Learned estimates of DFT results for known or invented materials:

When Mg and Mn on each other's sites in Mg3MnS4 (space group P-4m2) (charge: 0) is calculated with ML-r2SCAN+rVV10, the energy cost of swapping two nearby atoms is -0.04 eV. We ran an ML model of the study of adsorption in HSE06 (starting from r2SCAN's structures) on the W₂Co₂₁B₆ (311) surface (space group Fm-3m) and found that its E_ad of H using HSE06 is -0.91 eV. We ran ML-r2SCAN+rVV10 on a δ-NbN(100)/Hf(0001) stack, coincidence cell 2 (remark: this method failed a lab check) and found that its work per unit area to separate the interface into two free surfaces is 3.69 J/m². When the rock-salt thorium monoselenide (111) surface is calculated with ML-r2SCAN+D3, the E_vac − E_F is 3.89 eV.